Estimates, from a fitted model

Columns: ML-estimated energy gap [eV]; ML-estimated melting temperature [K]; ML-estimated static dielectric constant
TaCoO4 [C2/m] | 2.19, 2019, 12.3
CuC0.9S0.952N0.952Br0.1 [R3m] | 3.81, 755, 5.2
KLa2TaO6 | 4.62, 2204, 22.4
Ca0.44Cd0.56CO3 | 5.31, 1364, 8.8
Y4GaAsSe9 | 1.51, 1384, 16.6
InAgGe2S2Se4 | 1.96, 946, 11.4
NiCN | 1.60, 1135, 11.3
Rb2In0.1Pt0.9I6 | 1.32, 734, 7.9
ScMnVO5 [P-1] | 1.84, 1597, 14.1
KBi2O5 | 1.59, 1202, 15.3
Cs3Sb0.39In1.61Cl9 | 3.65, 864, 7.3
CsAg2SeS6 | 2.26, 716, 9.1
Cs2SeBr6 | 2.19, 899, 7.8
ScLiSe2 [P3m1] | 2.10, 1552, 18.5
P1.8Sb1.2In2 | 0.57, 889, 20.8
SrTaNb2FeO7 | 0.34, 1865, 28.7